Rough figures, taken from calculations and perturbed at random

Within approximate HSE06, C on the O site next to La in place of one Hf atom in monoclinic HfO2 (space group P21/c) is found to have a neutral complex dissociation energy of 3.25 eV.